Gd15YO24 (space group C2); ML-r2SCAN shifted to the HSE06 gap; efficiency of an ideal solar cell 0.5 μm thick by direct absorption 0.0 %
YBS3 (space group Pna21); ML-r2SCAN shifted to the HSE06 gap; efficiency of an ideal solar cell 0.5 μm thick by direct absorption 1.5 %
SrAgVO4 (space group P21/m); ML-r2SCAN shifted to the HSE06 gap; efficiency of an ideal solar cell 0.5 μm thick by direct absorption 0.0 %
Ra3CoTa2O9 (space group P-3m1); ML-r2SCAN+U shifted to the HSE06 gap; efficiency of an ideal solar cell 0.5 μm thick by direct absorption 0.0 %
Si10H8MgCl4N2 (space group P21/c); ML-r2SCAN+rVV10 shifted to the HSE06 gap; efficiency of an ideal solar cell 0.5 μm thick by direct absorption 3.8 %
CePuI2Cl2F2 (space group R3m); ML-r2SCAN+rVV10 shifted to the HSE06 gap; efficiency of an ideal solar cell 0.5 μm thick by direct absorption 2.5 %
C10H8SrO11Zn (space group P2/c); ML-r2SCAN+rVV10 shifted to the HSE06 gap; efficiency of an ideal solar cell 0.5 μm thick by direct absorption 0.0 %
ZrCoSnO4 (space group Imma); ML-r2SCAN+U shifted to the HSE06 gap; efficiency of an ideal solar cell 0.5 μm thick by direct absorption 9.2 %
Ca5VB2F18 (space group P4/m); ML-r2SCAN+U+rVV10 shifted to the HSE06 gap; efficiency of an ideal solar cell 0.5 μm thick by direct absorption 0.0 %
RbLiSnS2 (space group C2/m); ML-r2SCAN+rVV10 shifted to the HSE06 gap; efficiency of an ideal solar cell 0.5 μm thick by direct absorption 10.8 %
Na2CuP (space group Cmcm); ML-r2SCAN+rVV10 shifted to the HSE06 gap; efficiency of an ideal solar cell 0.5 μm thick by direct absorption 25.2 %
K2Mn2SnF8 (space group C2/m); ML-r2SCAN shifted to the HSE06 gap; efficiency of an ideal solar cell 0.5 μm thick by direct absorption 0.0 %
Li2CaGeO4 (space group Pmn21); ML-r2SCAN shifted to the HSE06 gap; efficiency of an ideal solar cell 0.5 μm thick by direct absorption 0.0 %
Mn2VI6 (space group C2/m); ML-r2SCAN+U+rVV10 shifted to the HSE06 gap; efficiency of an ideal solar cell 0.5 μm thick by direct absorption 0.8 %
CuGaTeO6 (space group P42nm); ML-r2SCAN+U shifted to the HSE06 gap; efficiency of an ideal solar cell 0.5 μm thick by direct absorption 11.9 %
HgSbP2O3F11 (space group P-1); ML-r2SCAN+rVV10 shifted to the HSE06 gap; efficiency of an ideal solar cell 0.5 μm thick by direct absorption 0.0 %